Output of a DFT surrogate (not calculations).

We ran ML-r²SCAN+rVV10 on the (111) surface plane of In₅Ga₅Sb₆Te₃Se₃ (P1̄) and found that its surface energy σ is 0.53 J/m². When AlMo₂(BO₃)₃ (P321) is calculated with ML-r²SCAN+U, the electron effective mass m* is 4.7 m_0. We ran ML-r²SCAN+rVV10 with HSE06 band edges on the tetragonal Ba₄As₂O (001)/tetragonal PrOBr (001) interface (remark: 4f levels left out) and found that its valence band step from PrOBr to Ba₄As₂O is 4.18 eV. We ran ML-r²SCAN+rVV10 on amorphous Hf25H24N51 at 2.272 g/cm³ (remark: a learned potential made the glass) and found that its E-modulus is 161 GPa. We ran ML-r²SCAN+rVV10 with HSE06 band edges on P-3m1 La2O3(0001) on P-3m1 Cs2PtC2(10-10) and found that its valence band step from Cs₂PtC₂ to La₂O₃ is -3.86 eV. We ran ML-r²SCAN+rVV10 on In4SnP6S13 (Pnma) and found that its elastic shear modulus is 13.1 GPa. When monolayer PtTe₂/Cd (0001) is calculated with ML-r²SCAN+rVV10 with HSE06 band edges (remark: this method failed a lab check), the n-type barrier height is 0.54 eV. We ran ML-r²SCAN+rVV10 with HSE06 band edges on Pm-3m TbHg(100) on I41/amd BaCu2O2(001), fit 2 (remark: this method failed a lab check; 4f levels left out) and found that its n-type barrier height is 0.22 eV.